Surrogate-model predictions

With surrogate HSE, we obtain for the complex formed by Mg on the Ga site and Zr on the Ga site in monoclinic IGZO (space group P2/m) (ordered alloy) a binding energy E$_{b}$ for neutral defects (energy released on pairing) of 3.07 eV.

With ML-predicted HSE, we obtain for Ge on B's site next to interstitial K in h-BN (space group P63/mmc) a binding energy E$_{b}$ for Ge$_{B}^{0}$ + K$_{i}^{+}$ → (Ge$_{B}$-K$_{i}$)$^{+}$ (energy released on pairing) of 0.56 eV.

With estimated HSE, we obtain for the complex formed by C on the Se site and C on the Se site in 2H-tungsten diselenide a binding energy E$_{b}$ for C$_{Se}^{-}$ + C$_{Se}^{-}$ → (C$_{Se}$-C$_{Se}$)$^{2-}$ (energy released on pairing) of 0.12 eV.

With estimated HSE, we obtain for Be on Al's site next to interstitial Cr in α-Al2O3 (space group R-3c) a binding energy E$_{b}$ for Fermi energy at the conduction band edge (energy released on pairing) of 0.11 eV.

With estimated HSE, we obtain for the complex formed by W on the Hf site and the Fe interstitial in monoclinic hafnium oxide (space group P2$_{1}$/c) a binding energy E$_{b}$ for W$_{Hf}^{0}$ + Fe$_{i}^{0}$ → (W$_{Hf}$-Fe$_{i}$)$^{0}$ (energy released on pairing) of 0.42 eV.

Calculations on Mg on C's site next to interstitial Na in C (space group Fd-3m) with ML-predicted HSE yield a binding energy E$_{b}$ for Mg$_{C}^{0}$ + Na$_{i}^{+}$ → (Mg$_{C}$-Na$_{i}$)$^{+}$ (energy released on pairing) of 2.14 eV.

Calculations on P on C's site next to a vacancy of C in 4H-SiC (space group P63mc) with estimated HSE yield a binding energy E$_{b}$ for Fermi energy at mid-gap (energy released on pairing) of 0.46 eV.

With estimated HSE, we obtain for the complex formed by Ga on the Ti site and Se on the O site in anatase titanium dioxide a binding energy E$_{b}$ for Ga$_{Ti}^{-}$ + Se$_{O}^{4+}$ → (Ga$_{Ti}$-Se$_{O}$)$^{3+}$ (energy released on pairing) of 1.14 eV.